| Formula | Symmetry | Case | Method | Vacuum work function [eV] |
|---|---|---|---|---|
| N$_{14}$Re$_{7}$Zr$_{2}$ | C222$_{1}$ | (150) surface plane | ML-r2SCAN | 5.0 |
| Ba$_{6}$RhZn$_{2}$ | P2$_{1}$/c | (100) surface plane | ML-r2SCAN | 2.3 |
| ordered Ga$_{0.25}$Al$_{0.75}$ | Immm | (011) surface plane | ML-r2SCAN+rVV10 | 4.2 |
| LuCuPO | P4/nmm | (101) surface | ML-r2SCAN | 4.2 |
| ordered SnSe$_{0.75}$S$_{0.25}$ | P2/c | (010) surface plane | ML-r2SCAN | 4.1 |
| Mn$_{7}$TeV | P4/mmm | (111) surface plane | ML-r2SCAN | 3.9 |
| B$_{6}$CaHf$_{2}$ | P6/mmm | (30$\bar{3}$1) surface plane | ML-r2SCAN | 3.5 |
| AuPt | P6/mmm | (0001) surface plane | ML-r2SCAN | 5.5 |